Rough figures, taken from calculations and perturbed at random.

According to approximate r2SCAN+rVV10, the unrelaxed W_sep for ML WSe₂ on a Nb(100) electrode equals about 0.6 J/m2.
Approximate r2SCAN+rVV10 | ML GeSe on a ZrC(100) electrode (remark: the sheet didn't stay whole) | unrelaxed W_sep | about 1.36 J/m2
In this work, the unrelaxed W_sep for ML MoSSe (Se side down) on an As(01-12) electrode at the approximate r2SCAN+rVV10 level is 1.0 J/m2.
Density functional theory with approximate r2SCAN+rVV10 puts the unrelaxed W_sep for ML h-BN on a Cu₃Au(111) electrode at about 0.4 J/m2.
Note on crystalline Ta3NbC4 on amorphous HfO2 (remark: a learned potential made the glass): rigid work of separation with approximate DFT-r2SCAN is 2.19 J/m2.
The table lists the approximate r2SCAN+rVV10 unrelaxed W_sep for ML BiOI on a ZrC(100) electrode as 0.23 J/m2.
Estimated unrelaxed W_sep for ML GaS on a TiS₂ electrode (approximate r2SCAN+rVV10): about 0.2 J/m2.
Within the approximate DFT-r2SCAN approximation, the rigid work of separation for a largely disordered NiZr electrode on ZrO₂ (remark: a learned potential made the glass) takes the value about 4.2 J/m2.
